Surrogate-model predictions

Pmn21 AgCd2GaS4(010) on R-3 ZnPdF6(0001)
functional: estimated r²SCAN+rVV10
work of separation: 0.96 J m⁻²